Task: estimate the ML-r²SCAN+rVV10 result for AgSrBaSb (space group F-43m, #216).
Answer: effective mass of a hole (m*h) 0.183 m0

Task: estimate the ML-DFT (r2SCAN) result for CsAg2VSe3S (space group Ama2).
Answer: effective mass of a hole (m*h) 0.97 m0

Task: estimate the ML-DFT (r2SCAN) result for SnY₂SrN₄ (space group Cmcm, #63).
Answer: effective mass of a hole (m*h) 1.34 m0

Q: What does ML-DFT (r2SCAN) give for AgBaSF (space group Pnma, #62)?
A: The effective mass of a hole (m*h) is 1.26 m0.

Task: estimate the ML-r²SCAN+U result for LiMn(SO4)2 (space group P-3).
Answer: effective mass of a hole (m*h) 6.6 m0

Q: What does ML-r²SCAN+rVV10 give for Zn₃K₆Ge₅Sb₄Se₂₆ (space group P2₁/c, #14)?
A: The effective mass of a hole (m*h) is 3.17 m0.

Task: estimate the ML-r²SCAN+rVV10 result for RbSrI3 (space group Cmcm).
Answer: effective mass of a hole (m*h) 2.07 m0

Q: What does ML-r²SCAN+U give for Li₅Na₅O₁₆ (space group P-1, #2)?
A: The effective mass of a hole (m*h) is 11.0 m0.